Output of a DFT surrogate (not calculations).

Q: What does ML-PBEsol give for cubic In2Y6O [Fm-3m]?
A: The volume is 24.4 Å3/atom.